Surrogate-model predictions

formula  method  remark  work of separation [J/m²]
P63/mmc Ti2AlC(0001) on Fm-3m LaSb(100)  surrogate r²SCAN+rVV10  -  2.32
monoclinic As<sub>2</sub>Te<sub>3</sub>(001) grown on rhombohedral KLaTe<sub>2</sub>(0001)  surrogate r²SCAN+rVV10  -  0.22
monoclinic NbSb<sub>2</sub>(20-1) grown on orthorhombic ThSe<sub>2</sub>(101)  surrogate r²SCAN+rVV10  this method failed a lab check: work of separation  0.45
CuAu(101) on TaN-terminated ε-Fe2N-type Ta<sub>2</sub>N(10−11)  surrogate r²SCAN+rVV10  this method has passed no lab check, and failed one on pairs that react  2.52
I4/mmm titanium trialuminide (001) grown on I4̄2m copper zinc germanium sulfide (001)  surrogate r²SCAN+rVV10  this method failed a lab check: work of separation  2.15
orthorhombic V<sub>6</sub>Si<sub>5</sub>(010) grown on tetragonal InBi(102)  surrogate r²SCAN+rVV10  -  1.64
Pm-3m KMgF3(100) on P42/mnm ZnF2(101)  surrogate r²SCAN+rVV10  -  0.61
Fm-3m Au(111) on Cmcm ZrGe2(010)  surrogate r²SCAN+rVV10  -  2.35
hexagonal YB<sub>2</sub>(10-10) grown on tetragonal BaTiO<sub>3</sub>(210)  surrogate r²SCAN+rVV10  this method failed a lab check: work of separation  3.05
chalcopyrite CuAlTe<sub>2</sub>(110) grown on rhombohedral Sb<sub>2</sub>TeSe<sub>2</sub>(0001)  surrogate r²SCAN+rVV10  -  0.21
hexagonal Co(0001) grown on rhombohedral Bi<sub>2</sub>Te<sub>2</sub>Se(0001)  surrogate r²SCAN+rVV10  this method failed a lab check: work of separation  1.09
P-6m2 WN(10-12) on I41/a CaWO4(001)  surrogate r²SCAN+rVV10  this method failed a lab check: work of separation  1.66
orthorhombic PtGe(001) grown on cubic YPd<sub>3</sub>(100)  surrogate r²SCAN+rVV10  -  3.04
hexagonal WC(10-10) grown on β-Ta<sub>2</sub>N(0001)  surrogate r²SCAN+rVV10  -  6.35
Pm-3n Mo3Ge(100) on P21/m TiS3(001)  surrogate r²SCAN+rVV10  this method failed a lab check: work of separation  2.43
P63/mmc Nd(0001) on R-3m GaGeTe(0001)  surrogate r²SCAN+rVV10  this method failed a lab check: work of separation  1.1
P6/mmm YCu5(11-21) on Fm-3m ErAs(100)  surrogate r²SCAN+rVV10  -  1.99
orthorhombic FeSe<sub>2</sub>(001) grown on t-ZrO<sub>2</sub>(001)  surrogate r²SCAN+rVV10  -  0.94
Al(001) on Pt-terminated delafossite-type PtCoO<sub>2</sub>(0001)  surrogate r²SCAN+rVV10  this method has passed no lab check, and failed one on pairs that react  5.99
monoclinic Ir<sub>4</sub>Si<sub>5</sub>(001) grown on rhombohedral RbHoSe<sub>2</sub>(11-20)  surrogate r²SCAN+rVV10  this method failed a lab check: work of separation  1.22
Im-3m Ta(100) on C2/m Hf2Te(001)  surrogate r²SCAN+rVV10  -  2.19
cubic NaCl(100) grown on cubic ScNiSb(100)  surrogate r²SCAN+rVV10  -  0.45
cubic ScPt(111) grown on cubic ZrRu(111)  surrogate r²SCAN+rVV10  -  4.72
orthorhombic NbB(111) grown on rhombohedral LiPb(01-12)  surrogate r²SCAN+rVV10  -  1.87
orthorhombic perovskite SrNbO<sub>3</sub>(100) grown on M'-type GdTaO<sub>4</sub>(001)  surrogate r²SCAN+rVV10  this method failed a lab check: work of separation  2.05
orthorhombic LiC(101) grown on C54 RuAl<sub>2</sub>(111)  surrogate r²SCAN+rVV10  -  1.15
cubic MgS(100) grown on orthorhombic Au<sub>2</sub>O<sub>3</sub>(010)  surrogate r²SCAN+rVV10  -  2.1
Rh(001) on orthorhombic perovskite-type YAlO<sub>3</sub>(010)  surrogate r²SCAN+rVV10  this method failed a lab check: a work of adhesion's change between two substrates  2.38
hexagonal Be(10-10) grown on B35 CoSn(0001)  surrogate r²SCAN+rVV10  -  4.23
Pm-3m TbMg(110) on Pnma Ni3B(011)  surrogate r²SCAN+rVV10  -  3.67
Fm-3m Ag(110) on Fd-3m Mg2GeO4(110)  surrogate r²SCAN+rVV10  this method failed a lab check: work of separation  1.39
scheelite-type SrZnF<sub>4</sub>(101) grown on monoclinic LaNbO<sub>4</sub>(110)  surrogate r²SCAN+rVV10  -  1.6